Output of a DFT surrogate for real and hypothetical materials (not simulated directly):

Formula & Symmetry & Method & Result \\
\hline
Zr4MoCu3 & No. 123 & ML-r²SCAN & Im ε_inter at ħω = 2 eV 17.0 \\
YTeTaO6 & Cm & ML-r2SCANh & predicted direct gap E_g^dir 4.49 eV \\
Ba2ScAg5O6 & No. 12 & ML-r²SCAN & Poisson's coefficient ν 0.371 \\
Ca2Ta2O7 & Fd-3m & ML-r²SCAN & E_g (r2SCAN, no SOC) 2.67 eV \\